Formula  Symmetry  Case  Functional  Remark  Result
La12Be8Au5O35  C2/m, No. 12  -  ML-DFT-r2SCAN  -  energy of formation -2.74 eV/atom
hexagonal ZrNi3(0001)/tetragonal Bi2O2Se(112) interface  -  -  ML-r2SCAN+rVV10 with HSE06 band edges  this method failed a lab check  electron barrier -0.55 eV
Sb(0001)–MoTe2 monolayer interface  -  -  ML-r2SCAN+rVV10  -  unrelaxed work of separation 0.27 J/m²
CdTeS3  Pnma  (001) surface  ML-DFT-r2SCAN  -  ionization energy 5.91 eV
LaO2H2  P-3m1  -  ML-DFT-r2SCAN  -  energy of formation -2.11 eV/atom
CuAu(101) on AlF3(01−12) (rhombohedral trifluoride structure)  -  -  ML-r2SCAN+rVV10 with HSE06 band edges  -  electron barrier 2.21 eV
CdTe  F-43m, No. 216  neutral Te vacancy (V_Te), Te-rich  ML-DFT-HSE06  -  defect formation energy 2.85 eV
KSr2Al2F11  I4/mmm, No. 139  -  ML-DFT-r2SCAN  -  hole mass 10.7 m_e
Cs4UMo3Cl4O12  P-1, No. 2  -  ML-DFT-r2SCAN  -  shear modulus 7.0 GPa
Fddd TiGe2(111) on I-42d ZnSnSb2(101)  -  -  ML-r2SCAN+rVV10 with HSE06 band edges  this method failed a lab check  electron barrier 0.38 eV
In0.8125Ga0.1875As0.375P0.625/Zn0.75Cd0.25S0.375Te0.625 on MgS0.1875Se0.8125(001)  -  -  ML-HSE06+SOC  this method failed a lab check  hole barrier from the first layer into the second 0.02 eV
RuAl(110)–SnO monolayer interface  -  -  ML-r2SCAN+rVV10 with HSE06 band edges  this method failed a lab check  electron barrier 1.87 eV
MgIn4Sn5  P4/mmm, No. 123  -  ML-DFT-r2SCAN  -  estimated band gap 0.00 eV
ScPd2Zn3  P6/mmm, No. 191  -  ML-DFT-r2SCAN  -  plasma frequency 5.58 eV
a-(SiO2)0.857(Al2O3)0.143  -  -  ML-DFT-r2SCAN  a learned potential made the glass  estimated gap with tail states 4.91 eV
MgC2O5  P1, No. 1  O interstitial (O_i)  ML-DFT-HSE06  further charges may be stable  transition level above valence band (+1/0) 0.86 eV
Au3In in contact with a-HfO2  -  -  ML-DFT-r2SCAN  a learned potential made the glass; this method failed a lab check  effective work function 4.30 eV
ZnSO3·5H2O  P1  -  ML-r2SCAN and r2SCAN+rVV10  -  electronic permittivity 2.44
cubic LaAlO3(110) with a tetragonal RbAlF4(100) overlayer  -  -  ML-r2SCAN+rVV10  this method failed a lab check  work of separation 1.15 J/m²
a-(SiO2)0.734(Sc2O3)0.266  -  -  ML-DFT-r2SCAN  a learned potential made the glass  formation energy -3.20 eV/atom
LiCa2CuN2  P4_2/mnm, No. 136  Ca vacancy (V_Ca)  ML-DFT-HSE06  further charges may be stable  transition level above valence band (+1/0) 0.30 eV
ScCuO4  Cmmm, No. 65  -  ML-r2SCAN+U  -  estimated band gap 0.04 eV
V10Si6NiP2  P-43m, No. 215  -  ML-DFT-r2SCAN  -  estimated band gap 0.00 eV
Y8C5  C2/m, No. 12  (101) surface  ML-DFT-r2SCAN  -  work function 3.04 eV